None of the values below was calculated or measured; each is a machine-learned estimate of what the named method would yield. Some random noise has been added.

The segregation energy per dopant atom for an extra H atom between lattice sites located at the Si (110)/ErBi boundary (remark: an idealized interface), according to estimated r2SCAN meta-GGA, is about -1.6 eV.
The short answer is that the estimated r2SCAN meta-GGA minimum segregation energy (interface minus semiconductor interior, at the most favourable site) for substitutional N on the Si site at an interface site in the K/Si (111) stack (remark: an idealized interface) is -2.4 eV.
The estimated r2SCAN meta-GGA result for the segregation energy (dopant energy at the best interface site minus that inside the semiconductor) of Re on Si (111) with the H_i defect at the interface (remark: an idealized interface) is -1.9 eV.
Estimated r2SCAN meta-GGA segregation energy (best interface site versus semiconductor bulk, negative values favour pile-up) for the Mg_Si substitutional defect at the interface that Si (110) forms with IrSi (remark: an idealized interface): -3.2 eV.
For interstitial Ta at the interface that Si (110) forms with CaGe (CrB type) (remark: an idealized interface), we find the estimated r2SCAN meta-GGA segregation energy per dopant atom to be -1.4 eV.
Estimated r2SCAN meta-GGA interfacial segregation energy for one S atom in an interstitial position at the plane of contact between HfN (rock salt) and SiGe (110) (remark: an idealized interface): -3.0 eV.
When In occupying one Si site at an interface site in the Pt/Si (110) stack (remark: an idealized interface) is treated with estimated r2SCAN meta-GGA, the interface segregation energy (referenced to the dopant inside the semiconductor, negative if the best interface site attracts it) is -2.37 eV.
The table lists the estimated r2SCAN meta-GGA segregation energy per dopant atom for substitutional Ge at the Si (111) face beneath a layer of Ir2Si (Co2Si type) (remark: an idealized interface) as -0.1 eV.
When a single Ga atom replacing Si in the interfacial region of Yb/SiGe (110) (remark: an idealized interface) is treated with estimated r2SCAN meta-GGA, the interfacial segregation energy (energy at the preferred interface site, taking the semiconductor interior as zero) is about -0.7 eV.
Our estimated r2SCAN meta-GGA estimate of the dopant segregation energy (best interface site relative to the semiconductor interior, negative if the interface is preferred) for interstitial Cu at the Si (001) face beneath a layer of a-In0.9P0.1O1.6 (remark: an idealized interface; a learned potential made the glass) is -0.5 eV.
Within the estimated r2SCAN meta-GGA approximation, the segregation energy (negative when the best interface site is more stable than a site inside the semiconductor) for the Ir/Si (111) interface with one Te atom in place of a host Si atom (remark: an idealized interface) takes the value about -2.0 eV.
The interface segregation energy that estimated r2SCAN meta-GGA assigns to the Cl interstitial at an interface site in the Nb4N5/Si (001) stack (remark: an idealized interface) is -4.27 eV.
If you need the segregation energy (final minus initial energy as the dopant leaves the semiconductor interior for the best interface site) for W at an interstitial site at the junction of PtAl2 and Si (110) (remark: an idealized interface), estimated r2SCAN meta-GGA gives -3.35 eV.
For a system consisting of Sn occupying one Si site at the Hf5Sn3/SiGe (001) interface (remark: an idealized interface), the estimated r2SCAN meta-GGA interfacial dopant segregation energy is -0.6 eV.
Result for ScB2 on Ge (001) with a single Mg atom replacing Ge at the interface (remark: an idealized interface), estimated r2SCAN meta-GGA level, interface segregation energy: -1.6 eV.
Estimated r2SCAN meta-GGA puts the segregation energy (negative when the best interface site is more stable than a site inside the semiconductor) for Te on the Si sublattice at the interface between ScRh3 and Si (001) (remark: an idealized interface) at about -1.6 eV.
